Estimated by a model fitted to DFT

Compound & Symmetry & System & Functional & Remark & Result \\
\hline
4H-SiC & - & vacant silicon site beside phosphorus replacing a silicon atom & ML-predicted HSE06 & shallow levels aren't counted & ε(-2/-3) above the valence band maximum 2.79 eV \\
m-HfO2 & - & first-neighbour pair formed by one Mn atom in place of a host Hf atom and W at a site normally held by Hf & ML-HSE06 & shallow levels aren't counted & -3/-4 thermodynamic level (from VBM) 5.57 eV \\
β-Ga2O3 & C2/m & Ca_Ga substitution next to Mo replacing a Ga atom & surrogate HSE06 & - & binding energy (positive if they attract) (between neutral defects) 2.9 eV \\
alpha-GaN & - & O_N-Fe_i pair & estimated HSE06 & - & fixed-charge binding energy (q = +2) -0.61 eV \\
wurtzite AlN & P63mc & Ti at a site normally held by Al immediately neighbouring one H atom in an interstitial position & ML-predicted HSE06 & shallow levels aren't counted & charge transition level (-1/-2) below the conduction band minimum 0.03 eV \\
bixbyite In2O3 & - & Ca on the In site paired with In replacing an O atom & ML-estimated HSE06 & - & charge-neutral pair binding energy 2.64 eV \\
alpha-Al2O3 & R-3c & one S atom in place of a host O atom immediately neighbouring the N_O substitutional defect & surrogate HSE06 & - & binding energy when E_F lies at the conduction band's bottom 0.03 eV \\
diamond cubic Si & Fd-3m & In replacing a Si atom paired with a W atom occupying a Si site & ML-HSE06 & shallow levels aren't counted & transition level above valence band (+1/0) 1.06 eV \\
monoclinic ZrO2 & P21/c & C_Zr-Ge_Zr complex & ML-predicted HSE06 & - & pair binding energy at total charge -2 0.99 eV \\
α-quartz SiO2 & P3221 & nearest-neighbour pair of Cr at an interstitial site and Cd at a site normally held by Si & estimated HSE06 & shallow levels aren't counted & position of the -1/-2 level above the VBM 7.04 eV \\
h-BN & - & complex of a single Cl interstitial and one Li atom in place of a host B atom at nearest-neighbour separation & estimated HSE06 & - & binding energy (positive if they attract) (between neutral defects) 4.92 eV \\